Properties predicted by machine learning for materials that may not exist (not calculations).

1L-PbI₂ on a PdBi₂ electrode was studied in ML-r2SCAN+rVV10 with HSE06 band edges (remark: this method failed a lab check), where its barrier height ΦBn equals -0.31 eV.